A fitted model's guesses for materials that may not exist (not first-principles results).

crystal  space group  system  functional  result
Ba1 Ni1 S3  Cmcm  -  ML-r2SCAN+U  cell volume per atom 22.3 Å3/atom
Ga1 O3 Sc1  Pna2₁  -  ML-DFT-r2SCAN  vibrational contribution to the free energy at 298 K 47 meV per atom
Ca1 Pt2 Ta1 V2  P6/mmm  -  ML-DFT-r2SCAN  interband ε_2 at 0.75 eV 35.8
Al1 Ge7  P3̄1m  -  ML-DFT-r2SCAN  E_ZPE 35.2 meV per atom
Al4 Cr3 Lu1 O12  R32  -  ML-r2SCAN+U  largest frequency gap in the phonon band structure 8 cm⁻¹
K1 Li1 Na1 P7  P2₁2₁2₁  absolute temperature 300 K  ML-DFT-r2SCAN  C_V per unit volume 1.52 MJ/(m³ K)
B8 Ca1 Mg2 Sc1  P6/mmm  -  ML-DFT-r2SCAN  root mean square (RMS) electron velocity on the Fermi surface 6.84 ×10⁵ m/s
Ag1 K1 O3 Pb1  P2₁/m  -  ML-DFT-r2SCAN  energy separation ΔE to the next valence band 0.078 eV
Dy6 Ni2 Zn1  Immm  -  ML-DFT-r2SCAN  C12 43 GPa
Be1 Se2 Zn1  Cm  -  ML-DFT-r2SCAN  frequency of the most intense IR-active phonon 449 cm⁻¹
BaNiP2O7  P-1  -  ML-DFT-HSE06  high-frequency polarizability α_∞ 12.9 Å³ per formula unit
As1 Mn1 O8 Zr2  C2/m  absolute temperature 300 K  ML-r2SCAN+U  percentage of lattice thermal conductivity from wave-like tunnelling 6.7